Estimates for ideal, clean interfaces

With surrogate r2SCAN+rVV10, we obtain for the trigonal Pr2O3 (01-11)/ThO2 (110) interface a work of separation per unit area of 1.3 J m-2.
With surrogate r2SCAN+rVV10, we obtain for the IrO2 (101)/NaBr (110) interface (remark: this method failed a lab check: work of separation) a work of separation per unit area of 0.8 J m-2.
With surrogate r2SCAN+rVV10, we obtain for the HfGe2 (010)/Bi2Se3 (0001) interface (remark: this method failed a lab check: work of separation) a work of separation per unit area of 1 J m-2.
With surrogate r2SCAN+rVV10, we obtain for the Pd4S (001)/SnO (001) interface (remark: this method failed a lab check: work of separation) a work of separation per unit area of 2.1 J m-2.